# Neural-network predictions (not calculations)

Calculations on rhombohedral BaTiO3 (11-20) covered by RbYS2 (0001) with ML-r2SCAN+rVV10 with HSE06 band edges yield an Ev(film) - Ev(substrate) of 3.13 eV.
With ML-r2SCAN+rVV10 with HSE06 band edges, we obtain for Gd2Sn2O7 (110) covered by SrTa2O6 (100) (remark: 4f levels left out) an Ev(film) - Ev(substrate) of -0.40 eV.
Calculations on Ge (100) covered by ZnFe2O4 (100), fit 4 with ML-r2SCAN+rVV10 with HSE06 band edges yield an Ev(film) - Ev(substrate) of -2.01 eV.
With ML-r2SCAN+rVV10 with HSE06 band edges, we obtain for P4/nmm BaHfN2(001) on P63mc AlN(11-20) an Ev(film) - Ev(substrate) of 0.68 eV.